Estimates, from a fitted model

# ML-estimated band gap [eV]; ML-estimated shear modulus G [GPa]; ML-estimated volume per atom [Å³]; ML-estimated thermal conductivity [W/m·K]
CsLa2AgSe4 (Cmcm) 2.06, 19, 31, 0.86
Mg0.2Ni0.8FeNb2O7 1.73, 63, 11.2, 2.18
CsPb0.6Sn0.4I3 1.36, 7.3, 47, 0.278
YPtS4Ag 1.31, 24, 21, 1.41
BeSiP2 (I-42d) 2.05, 72, 16.5, 61
Ga3AgTe5 1.19, 19, 30, 1.42
Na3AlB4O9 4.43, 31, 11.2, 2.48
CaBiS2F 1.08, 28, 22, 1.73